Machine-learning estimates, not calculations

surrogate DFT-r2SCAN gives vacancy-assisted diffusion of substitutional nitrogen on carbon sites in 4H-SiC (space group P6₃mc, no. 186) (charge state 0) a migration barrier of 3.79 eV.
surrogate DFT-r2SCAN predicts that Li migration by the vacancy mechanism in Ga2O3 (space group C2/m) (β-phase, on Ga's site, paired with a vacancy of Ga, charge -5) has a migration barrier of 1.53 eV.
surrogate DFT-r2SCAN gives diffusion of interstitial tantalum in zinc-blende BAs (space group F4̄3m, no. 216) (charge state -1) a migration barrier of 2.51 eV.
ML-estimated DFT-r2SCAN gives vacancy-assisted diffusion of substitutional lithium on titanium sites in hcp Ti (space group P6₃/mmc, no. 194) a migration barrier of 0.74 eV.
estimated DFT-r2SCAN predicts that vacancy-assisted diffusion of substitutional carbon on oxygen sites in tetragonal ZrO₂ (space group P4₂/nmc, no. 137) (charge state 0) has a migration barrier of 1.53 eV.
ML-DFT-r2SCAN predicts that diffusion of interstitial titanium in wurtzite AlN (space group P6₃mc, no. 186) (charge state +1) has a migration barrier of 2.18 eV.
estimated DFT-r2SCAN gives diffusion of interstitial iron in diamond-cubic Si (space group Fd3̄m, no. 227) (charge state +2) a migration barrier of 0.73 eV.
ML-DFT-HSE06 gives diffusion of interstitial gold in wurtzite BeO (space group P6₃mc, no. 186) (charge state -1) a migration barrier of 0.96 eV.
estimated DFT-r2SCAN gives diffusion of interstitial chromium in rutile TiO₂ (space group P4₂/mnm, no. 136) (charge state +6) a migration barrier of 0.89 eV.
ML-DFT-r2SCAN gives vacancy-assisted diffusion of substitutional tungsten on aluminum sites in corundum Al₂O₃ (space group R3̄c, no. 167) (charge state -2) a migration barrier of 2.84 eV.
ML-DFT-HSE06 predicts that diffusion of interstitial tantalum in zircon-type ZrSiO₄ (space group I4₁/amd, no. 141) (charge state +3) has a migration barrier of 0.64 eV.
surrogate DFT-HSE06 gives diffusion of interstitial iron in β-Si₃N₄ (space group P6₃/m, no. 176) (charge state +2) a migration barrier of 0.3 eV.
ML-estimated DFT-r2SCAN predicts that I migration by the vacancy mechanism in InP (space group F-43m) (zinc-blende, on P's site, paired with a vacancy of P, charge -1) has a migration barrier of 2.61 eV.
ML-estimated DFT-r2SCAN predicts that diffusion of interstitial tungsten in zinc-blende CdTe (space group F4̄3m, no. 216) (charge state 0) has a migration barrier of 0.94 eV.
ML-predicted DFT-r2SCAN gives diffusion of interstitial copper in fluorite-type CaF₂ (space group Fm3̄m, no. 225) (charge state 0) a migration barrier of 0.81 eV.
ML-estimated DFT-r2SCAN gives diffusion of interstitial hydrogen in rutile GeO₂ (space group P4₂/mnm, no. 136) (charge state -1) a migration barrier of 0.73 eV.